Estimated by a model fitted to DFT

surrogate HSE06 predicts that the 0 state of interstitial W in ZnTe (zinc-blende) has an activation energy for migration of 1.15 eV. ML-estimated r2SCAN predicts that vacancy-mediated S_Ti (V_Ti partner) in TiC (rock-salt) has a migration enthalpy of 5.02 eV. ML-predicted r2SCAN gives As_O + V_O complex, q = -1 in Y2O3 [Ia-3] (bixbyite) a kinetic barrier to long-range diffusion of 2.81 eV. surrogate r2SCAN predicts that N hopping via vacancies in SiO2 [P3221] (α-quartz, on O's site, paired with a vacancy of O, charge +3) has a rate-limiting migration barrier of 3.12 eV.